Approximate values from a learned model

* magnesium oxide (100) (Fm-3m) with a LuMg(110) (Pm-3m) overlayer: ML-r2SCAN+rVV10 with HSE06 band edges (remark: this method failed a lab check) n-type Schottky barrier 1.86 eV
* Ba0.5Sr0.5TiO3/Sr0.5Pb0.5TiO3 on La0.5Bi0.5ScO3(001): an ML model of a dielectric-dependent hybrid+SOC (remark: this method failed a lab check) VBO (Ba0.5Sr0.5TiO3 relative to Sr0.5Pb0.5TiO3) -0.59 eV